ML estimates for materials that may not exist

ML-r2SCAN+rVV10 run on stack of two BaSbS₂F monolayers (remark: this method failed a lab check) finished: work of adhesion = 0.351 J m-2
ML-r2SCAN+rVV10 run on stack of two Al₂Si₄O₁₁ monolayers (remark: this method failed a lab check) finished: work of adhesion = 0.239 J m-2
ML-r2SCAN+rVV10 run on bilayer Cs2CrS4 (remark: this method failed a lab check) finished: work of adhesion = 0.234 J m-2
ML-r2SCAN+rVV10 run on stack of two Zr₅P₂S₄ monolayers (remark: this method failed a lab check) finished: work of adhesion = 0.374 J m-2